crystal & symmetry & case & functional & remark & result \\
\hline
Al$_{15}$C$_8$BiS$_8$ & C2 & Bi interstitial (Bi$_{i}$), in the growth that favours it most & ML-r²SCAN with HSE06 band edges & further charges may be stable & formation energy with Fermi level in mid gap 3.6 eV \\
Sc4PtAs2 & I-42d & - & ML-r²SCAN+rVV10 & - & estimated band gap 0.0 eV \\
a-ScHfO$_x$ (Sc:Hf = 56:44) & - & - & ML-r²SCAN+rVV10 & a learned potential made the glass & formation energy -3.8 eV/atom \\
YMg$_4$CdAg$_5$S$_9$ & C2/m & - & ML-HSE06 & - & electronic permittivity 6.1 \\